Estimates, from a fitted model

# ML-estimated phononic thermal conductivity [W/(m K)]; ML-estimated maximum zone-centre phonon frequency [cm⁻¹]
SiNiSb: 6.8 369
MgCsSb: 1.83 252
SnRb₃S₃: 0.64 313
Sn₂TeRu: 2.37 224
RuTeBi₂: 1.40 184
La₀.₈₉Fe₄As₆.₀₁Sb₆.₀₁: 2.33 293
Cu₂₀Na₃Se₁₃: 0.68 244
Bi₂Mg₂Mn (P3̄m1): 2.19 250
Sr₅B₂Sb₆: 1.14 627
Ba₃GeSi₀.₀₃O₀.₉₇ (Pnma): 0.75 299
Nb₀.₈₅Co₀.₉₇Ir₀.₀₃Sb: 4.17 278
Au₂BiCu: 0.79 169
LiBiSeS: 1.06 297
Hg₂SrSb₂: 0.77 136
Ba₀.₉₅Ca₀.₀₅Fe₂P₂: 6.6 385
SrAs₀.₀₁P₀.₉₉: 3.05 390
Tl₂SrTe₂: 0.89 120
CuSiS₂: 4.10 555
Ga₃Mn: 4.11 272
PrPd₀.₉₀₂₅Ir₀.₀₄₇₅Sb (I4/mmm): 1.94 180
GeBi₄S₇: 0.82 322
ZnSnAs₁.₂Sb₀.₈: 4.23 238
ReTeSe (F-43m): 10.4 286
NaCeIn4O8: 3.87 649